{"formula": "WSb2O6", "sg": "P21", "xc": "ML-DFT-r2SCAN", "static dielectric constant": 32}
{"formula": "Ta9VO25", "sg": "I-4", "case": "F on O's site", "xc": "ML-r2SCAN with HSE06 band edges", "remark": "further charges may be stable", "transition level above valence band (+1/0) [eV]": 3.2}
{"formula": "junction between Al0.9375In0.0625P and GaP0.25As0.75, coherently strained to (001)-oriented GaAs", "xc": "ML-HSE06 + spin-orbit coupling", "remark": "this method failed a lab check", "electron barrier from the first layer into the second [eV]": 0.4}
{"formula": "Au", "sg": "I-43m", "case": "dilute Nb solute", "xc": "ML-DFT-r2SCAN", "heat of solution from its element [eV]": 0.1}
{"formula": "HfPdGe", "sg": "Pnma", "case": "(1 0 3) surface", "xc": "ML-DFT-r2SCAN", "work function [eV]": 4.3}
{"formula": "Ti2Cr2C3", "sg": "C2/m", "case": "(1 0 1) surface", "xc": "ML-DFT-r2SCAN", "work function [eV]": 4.1}
{"formula": "junction between In0.25Ga0.75As0.75Sb0.25 and Ge0.59375Si0.40625, coherently strained to (001)-oriented Al0.375Ga0.625As", "xc": "ML-HSE06 + spin-orbit coupling", "remark": "this method failed a lab check", "hole barrier from the first layer into the second [eV]": 0.2}
{"formula": "Ca4SbS2", "sg": "Cmcm", "xc": "ML-r2SCAN+rVV10", "formation energy [eV per atom]": -1.8}